Estimated by a model fitted to DFT

formula	method	remark	interfacial work of separation [J m-2]
film of La₂TiO₅(001) on GaSb(110)	surrogate r²SCAN+rVV10	-	0.77
film of Ti₂O(10-10) on LaNbO₄(010)	surrogate r²SCAN+rVV10	this method failed a lab check: work of separation	2.25